These calculated values have been blurred a little, so none is exact

At the approximate HSE06 level, the (Si_In + V_In) complex in bixbyite diindium trioxide (remark: the host may rearrange around Si_In–v_In(+3); v_In(+2) can rearrange into a lower defect; the host may rearrange around v_In(+2)) shows a binding energy Eb (Fermi level at the host's own trapped hole's level, positive = bound) of 0.95 eV.